Ga4 Ni3 Pd1 Sc2 [P-4m2] was studied in ML-r2SCAN meta-GGA, where its estimated energy gap equals 0.00 eV.